Estimates, from a fitted model

# ML-estimated lattice constant a [Angstrom]
I4/mcm K0.06Rb0.94N3 = 7.19
P63/mcm N5Sn3 = 7.24
SmSiGa (P6/mmm, hexagonal) = 4.103
EuAu₀.₂Cu₁.₆₆P₂ (I4/mmm, tetragonal) = 4.162
V₂H₁₅C₆N₃O (P-3, trigonal) = 8.96
TlTmO₂ (R-3m, rhombohedral) = 3.517
P31c Cs5P6CuSe27 = 11.82
Zn₀.₉₉Mn₀.₀₁ (P6₃/mmc, hexagonal) = 3.123
P4/nmm ZnNiSbF = 4.265
Na₅Sn₅Hg₄H₄S₁₇N (I-4m2, tetragonal) = 8.34
Be₄SO₇ (F-43m, cubic) = 8.17
P4/mmm Ca2InFe3O8 = 4.196
SrLa₂MgO₅ (I4/mcm, tetragonal) = 6.50
R-3 Ba2Cu(BO2)6 = 8.61
LiCa₂LaTi₄O₁₂ (Pm-3m, cubic) = 4.107
Dy₂Pd₂In₀.₉₃Ga₀.₀₇ (P4/mbm, tetragonal) = 7.87